Approximate values from a learned model (not first-principles results)

crystal	functional	remark	n-type barrier height [eV]
cobalt aluminide/β-Ga$_2$O$_3$(001) Schottky junction	ML-r2SCAN with HSE06 band edges	this method failed a lab check	-0.06
gadolinium hexaboride/diamond(111) Schottky junction	ML-r2SCAN with HSE06 band edges	this method failed a lab check; 4f levels left out	4.40
ErAu$_2$/silicon(111) Schottky junction	ML-r2SCAN with HSE06 band edges	this method failed a lab check; 4f levels left out	0.40
diyttrium carbide/CdZnTe$_2$(001) Schottky junction	ML-r2SCAN with HSE06 band edges	this method failed a lab check	0.16
PtCoO$_2$/Ga$_2$AsP(001) Schottky junction	ML-r2SCAN with HSE06 band edges	this method failed a lab check	1.05
Ca$_2$In/AlGaN$_2$(000-1) Schottky junction	ML-r2SCAN with HSE06 band edges	this method failed a lab check	2.11
gadolinium disilicide/zinc oxide (0001) Schottky junction	ML-r2SCAN with HSE06 band edges	this method failed a lab check; 4f levels left out	-0.70
ZrW2 on Si(111)	ML-r2SCAN with HSE06 band edges	this method failed a lab check	0.31
ZrRh$_3$/germanium(111) Schottky junction	ML-r2SCAN with HSE06 band edges	this method failed a lab check	0.62
ScZn/β-Ga$_2$O$_3$(100) Schottky junction	ML-r2SCAN with HSE06 band edges	this method failed a lab check	0.00
ErPt$_2$/silicon(100) Schottky junction, with segregated B	ML-r2SCAN with HSE06 band edges	this method failed a lab check; 4f levels left out	0.53
molybdenum sesquisulfide/diamond(111) Schottky junction	ML-r2SCAN with HSE06 band edges	this method failed a lab check	3.91
ZrIr$_2$/diamond(110) Schottky junction	ML-r2SCAN with HSE06 band edges	this method failed a lab check	4.24
WSi2 on In2AsP(001)	ML-r2SCAN with HSE06 band edges	this method failed a lab check	-0.03
Y$_5$Si$_3$/boron arsenide (001) Schottky junction	ML-r2SCAN with HSE06 band edges	this method failed a lab check	1.03
Ni3Ge on BeTe(110)	ML-r2SCAN with HSE06 band edges	this method failed a lab check	1.66
zinc/6H-SiC(0001) Schottky junction	ML-r2SCAN with HSE06 band edges	this method failed a lab check	1.17
NbCr2 on InAs(001)	ML-r2SCAN with HSE06 band edges	this method failed a lab check	-0.35
tantalum carbide/4H-SiC(0001) Schottky junction	ML-r2SCAN with HSE06 band edges	this method failed a lab check	0.28
VNi$_2$/zinc selenide (001) Schottky junction	ML-r2SCAN with HSE06 band edges	this method failed a lab check	1.36
ZrZn$_2$/6H-SiC(0001) Schottky junction	ML-r2SCAN with HSE06 band edges	this method failed a lab check	0.75
CuGa$_2$/aluminum phosphide (110) Schottky junction	ML-r2SCAN with HSE06 band edges	this method failed a lab check	0.90
ScSn$_2$/6H-SiC(0001) Schottky junction	ML-r2SCAN with HSE06 band edges	this method failed a lab check	1.00
MoB on AlGaN2(0001)	ML-r2SCAN with HSE06 band edges	this method failed a lab check	2.24